formula	symmetry	method	remark	result
MgAl2Te2Se2	C2	ML-r2SCAN+rVV10	without LO-TO splitting	highest Γ-point phonon frequency 368 cm^-1
Ti6O3N2	C2/m, No. 12	ML-r2SCAN meta-GGA	-	modulus of rigidity 119 GPa